| Compound | Theory | n-SBH [eV] |
|---|---|---|
| film of Au(111) on Li2O(111) (antifluorite type) | ML-r²SCAN+rVV10 with HSE06 band edges | 5.43 |
| film of Pt(111) on ZnTiO3(10−14) (ilmenite type) | ML-r²SCAN+rVV10 with HSE06 band edges | 2.04 |